Machine-learning estimates for materials that may not exist

ML-r²SCAN+rVV10 run on As1 Pd1 in #216 finished: energy of formation = -0.13 eV/atom
ML-r²SCAN+U+rVV10 run on Ag2 Br8 Mn1 Rb1 in #2 finished: energy of formation = -0.76 eV/atom
ML-r²SCAN+U run on Li1 Ni3 O8 P2 in #15 finished: energy of formation = -2.02 eV/atom
ML-r²SCAN run on In9 La10 Ni6 Si3 Y8 in #160 finished: energy of formation = -0.60 eV/atom